Surrogate-model predictions

Crystal & Theory & Work of separation [J/m^2] \\
\hline
I4/mmm Ba4Sb2O(001) on F-43m BeTe(110) & surrogate r2SCAN+rVV10 & 0.29 \\
trigonal AlPO$_4$(10$\bar{1}$0)/wurtzite-derived Zn$_2$PN$_3$(100) stack & surrogate r2SCAN+rVV10 & 0.54 \\